Output of a DFT surrogate:

compound & space group & case & theory & E$_{surf}$ [J/m2] \\
\hline
Mn-Al-Sn compound Mn$_{15}$Al$_{3}$Sn$_{2}$ & P2/m, monoclinic & (001) surface & ML-r2SCAN & 1.28 \\
Y2GeSe & R-3m & (10-14) surface & ML-r2SCAN & 0.74 \\
Fe-Co compound Fe$_{7}$Co$_{2}$ & R-3, rhombohedral & (10-17) surface & ML-r2SCAN & 2.75 \\
(221)-oriented VNa$_{3}$OS$_{3}$ surface & Cmc2$_{1}$, orthorhombic & - & ML-r2SCAN & 0.29 \\